Estimates for ideal, clean interfaces

| formula | functional | remark | result |
|---|---|---|---|
| cubic cadmium telluride (100) on tetragonal lead chlorofluoride (001) | surrogate r²SCAN+rVV10 | - | separation work 0.2 J m-2 |
| Chevrel-phase Mo$_{3}$Te$_{4}$(10-11) on orthorhombic disilicon dinitride oxide (110) | surrogate r²SCAN+rVV10 | this method failed a lab check: work of separation | separation work 1.06 J m-2 |
| cubic HoTl(111) on trigonal hafnium disulfide (0001) | surrogate r²SCAN+rVV10 | this method failed a lab check: work of separation | separation work 1.44 J m-2 |
| Zr(0001) on InTaO4(010) (wolframite structure) | surrogate r²SCAN+rVV10 | this method failed a lab check: a work of adhesion's change between two substrates | ideal work of separation (W$_{sep}$) 3.21 J m-2 |
| half-Heusler yttrium platinum antimonide (110) on orthorhombic aluminum tantalate (010) | surrogate r²SCAN+rVV10 | - | separation work 1.2 J m-2 |
| Cmcm HfSi2(010) on Pa-3 PdAs2(100) | surrogate r²SCAN+rVV10 | - | separation work 2.59 J m-2 |
| hexagonal tungsten carbide (10-10) on monoclinic tantalum triselenide (001) | surrogate r²SCAN+rVV10 | - | separation work 1.13 J m-2 |
| defect chalcopyrite zinc aluminum telluride (100) on hexagonal indium nitride (11-20) | surrogate r²SCAN+rVV10 | - | separation work 0.53 J m-2 |
| antiperovskite Ti$_{3}$AlN(110) on tetragonal tin dioxide (100) | surrogate r²SCAN+rVV10 | this method failed a lab check: work of separation | separation work 4.74 J m-2 |
| cubic MgAg(100) on cubic ScPt$_{3}$(100) | surrogate r²SCAN+rVV10 | - | separation work 3.58 J m-2 |
| cubic ZrRh$_{3}$(110) on tetragonal titanium trialuminide (112) | surrogate r²SCAN+rVV10 | - | separation work 4.59 J m-2 |
| TiN(001) on V-ended SrVO3(001) (cubic perovskite structure) | surrogate r²SCAN+rVV10 | this method has passed no lab check, and failed one on pairs that react | ideal work of separation (W$_{sep}$) 1.63 J m-2 |
| hexagonal yttrium diboride (10-11) on trigonal nickel ditelluride (0001) | surrogate r²SCAN+rVV10 | - | separation work 1.55 J m-2 |
| rutile iridium oxide (100) on orthorhombic lanthanum gallate (100) | surrogate r²SCAN+rVV10 | this method failed a lab check: work of separation | separation work 3.22 J m-2 |
| tetragonal Ta$_{2}$Se(001) on rhombohedral arsenic(0001) | surrogate r²SCAN+rVV10 | - | separation work 0.36 J m-2 |
| cubic scandium monosulfide (100) on cubic copper(I) chloride (110) | surrogate r²SCAN+rVV10 | this method failed a lab check: work of separation | separation work 0.72 J m-2 |
| hexagonal dysprosium(0001) on tetragonal titanium diantimonide (112) | surrogate r²SCAN+rVV10 | - | separation work 2.61 J m-2 |
| Ag(001) on Ti-ended Ti3SiC2(0001) (312 MAX structure) | surrogate r²SCAN+rVV10 | this method has passed no lab check, and failed one on pairs that react | ideal work of separation (W$_{sep}$) 3.29 J m-2 |
| hexagonal cobalt(0001) on tetragonal zirconia(001) | surrogate r²SCAN+rVV10 | this method failed a lab check: work of separation | separation work 1.4 J m-2 |
| bcc tantalum(111) on orthorhombic ZrPtGe(001) | surrogate r²SCAN+rVV10 | - | separation work 4.73 J m-2 |
| platinum(111) on a Nb-terminated Nb$_{2}$AlC(0001) substrate | surrogate r²SCAN+rVV10 | this method has passed no lab check, and failed one on pairs that react | ideal work of separation (W$_{sep}$) 6.05 J m-2 |
| hexagonal titanium(0001) on cubic TbHg(110) | surrogate r²SCAN+rVV10 | - | separation work 3.09 J m-2 |
| antifluorite dirhodium phosphide (110) on cubic ceria(110) | surrogate r²SCAN+rVV10 | this method failed a lab check: work of separation | separation work 1.82 J m-2 |
| hexagonal thulium(0001) on orthorhombic Y$_{4}$C$_{5}$(010) | surrogate r²SCAN+rVV10 | - | separation work 2.99 J m-2 |
| R-3m MoB2(10-14) on P6/mmm BaAg5(0001) | surrogate r²SCAN+rVV10 | - | separation work 2.2 J m-2 |
| Pnma CoB(001) on Pnma SrCaGe(100) | surrogate r²SCAN+rVV10 | this method failed a lab check: work of separation | separation work 2 J m-2 |
| hexagonal hafnium(10-10) on tetragonal strontium disulfide (100) | surrogate r²SCAN+rVV10 | this method failed a lab check: work of separation | separation work 3.35 J m-2 |
| α-MoGe$_{2}$(001) on bcc vanadium(100) | surrogate r²SCAN+rVV10 | - | separation work 4.91 J m-2 |
| R-3m PdCoO2(0001) on Pc Ag2ZnSiS4(010) | surrogate r²SCAN+rVV10 | this method failed a lab check: work of separation | separation work 2.21 J m-2 |
| Hf(0001) on CaWO4(112) (scheelite structure) | surrogate r²SCAN+rVV10 | this method failed a lab check: a work of adhesion's change between two substrates | ideal work of separation (W$_{sep}$) 1.96 J m-2 |
| cubic YZn(100) on rhombohedral LiPb(10-11) | surrogate r²SCAN+rVV10 | - | separation work 2.48 J m-2 |
| Fm-3m CdO(100) on F-43m AgI(110) | surrogate r²SCAN+rVV10 | - | separation work 0.5 J m-2 |